Machine-learning estimates, not calculations

When fluorite-type PrH₂(111) on an orthorhombic W₂C(101) substrate is calculated with surrogate r2SCAN+rVV10, the work of separation is 2.93 J/m². We ran surrogate r2SCAN+rVV10 on orthorhombic Sr₂PdO₃(101) on a rhombohedral Al₄C₃(0001) substrate and found that its work of separation is 0.92 J/m². When Pm-3m TmIn3(110) on Fd-3m YIr2(110) is calculated with surrogate r2SCAN+rVV10, the work of separation is 3.38 J/m². When tetragonal ZnP₂(001) on a rhombohedral InSe(0001) substrate is calculated with surrogate r2SCAN+rVV10, the work of separation is 0.28 J/m². When Fm-3m NiO(100) on P42/mnm SnO2(110) is calculated with surrogate r2SCAN+rVV10, the work of separation is 1.44 J/m². When R-3m Sb(0001) on Cmcm HfGe2(010) is calculated with surrogate r2SCAN+rVV10, the work of separation is 1.13 J/m². When Co(0001) on ZrN(001) (rock salt structure) is calculated with surrogate r2SCAN+rVV10 (remark: this method has passed no lab check, and failed one on pairs that react), the work of separation is 2.91 J/m². When hexagonal Ru(0001) on a cubic GaP(110) substrate is calculated with surrogate r2SCAN+rVV10 (remark: this method failed a lab check: work of separation), the work of separation is 3.03 J/m².